glassy nickel-tungsten-barium (54 at.% Ni, 27 at.% W and 19 at.% Ba)
functional: ML-r²SCAN
remark: a learned potential made the glass
density: 9.4 g/cm³

amorphous Si44In10Te39Se7
functional: ML-r2SCAN+rVV10
remark: a learned potential made the glass
density: 4.3 g/cm³

Ta$_{18.5}$Zn$_{6.6}$P$_{6.3}$O$_{68.6}$ glass
functional: ML-r2SCAN+rVV10
remark: a learned potential made the glass
density: 6.2 g/cm³

Si$_{14.7}$B$_{10.2}$Hf$_{10.2}$O$_{65}$ glass
functional: ML-r2SCAN+rVV10
remark: a learned potential made the glass
density: 4.1 g/cm³

amorphous Al54Si46 oxynitride with 50% N
functional: ML-r2SCAN+rVV10
remark: a learned potential made the glass
density: 3.0 g/cm³

amorphous Ge80Al20 oxynitride with 22% N
functional: ML-r2SCAN+rVV10
remark: a learned potential made the glass
density: 4.1 g/cm³

Si$_{18.1}$Ca$_{13.2}$Zr$_{6.4}$O$_{62.3}$ glass
functional: ML-r2SCAN+rVV10
remark: a learned potential made the glass
density: 3.2 g/cm³

amorphous Cu62Zr23La15 oxide
functional: ML-r2SCAN+rVV10
remark: a learned potential made the glass
density: 5.8 g/cm³

glassy cobalt-iron-boron-carbon (35 at.% Co, 29 at.% Fe, 26 at.% B and 10 at.% C)
functional: ML-r²SCAN
remark: a learned potential made the glass
density: 7.5 g/cm³

silicon-tellurium-selenium glass (14 at.% Si, 57 at.% Te and 29 at.% Se)
functional: ML-r2SCAN+rVV10
remark: a learned potential made the glass
density: 4.8 g/cm³

gallium-germanium-tellurium glass (8 at.% Ga, 9 at.% Ge and 83 at.% Te)
functional: ML-r2SCAN+rVV10
remark: a learned potential made the glass
density: 5.5 g/cm³

Al$_{36.9}$W$_{1.9}$O$_{61.2}$ glass
functional: ML-r2SCAN+rVV10
remark: a learned potential made the glass
density: 3.5 g/cm³